Machine-learning estimates, not calculations

{"compound": "orthorhombic HfO2", "space_group": "Pca21, No. 29", "system": "hydrogen–tungsten complex (H_i–W_Hf)", "method": "estimated DFT-HSE06", "remark": "shallow levels aren't counted", "(2+/+) double donor level above the valence band [eV]": 3.3}
{"compound": "fluorite CaF2", "system": "tantalum–barium complex (Ta_Ca–Ba_Ca)", "method": "surrogate DFT-HSE06", "association energy (isolated defects minus complex) for Ba_Ca^{0} + Ta_Ca^{0} -> (Ba_Ca-Ta_Ca)^{0} [eV]": 0.26}